Machine-learning estimates for possibly hypothetical materials:

When BiLaO2Cl2 (P4mm) is calculated with ML-HSE, the density is 6.39 g/cm³.
When Er4Mn7Si8Ru (P2221) is calculated with ML-r²SCAN, the density is 7.24 g/cm³.
When Cr6Ni16In7 (Fm-3m) is calculated with ML-r²SCAN, the density is 8.65 g/cm³.
When CuRhLaP2 (I-4m2) is calculated with ML-r²SCAN, the density is 7.19 g/cm³.
When RhPt4Se4 (P21/c) is calculated with ML-r²SCAN, the density is 12.0 g/cm³.
We ran ML-r2SCAN+rVV10 on SnGe2Se3 (P3m1) and found that its density is 5.72 g/cm³.
We ran ML-r2SCAN+U on Au4Sn4VZr2O14 (C2/m) and found that its density is 8.13 g/cm³.
We ran ML-r²SCAN on ZnCd3W11Sc6CsB30 (P31m) and found that its density is 8.58 g/cm³.
When TlSe (R-3m) is calculated with ML-r2SCAN+rVV10, the density is 8.19 g/cm³.
When CaNiO3 (Pnma) is calculated with ML-r2SCAN+U, the density is 4.79 g/cm³.
When Ti2N2S (P-3m1) is calculated with ML-r²SCAN, the density is 4.22 g/cm³.
We ran ML-r²SCAN on GaZn2Rh4Ag (P4/mmm) and found that its density is 10.8 g/cm³.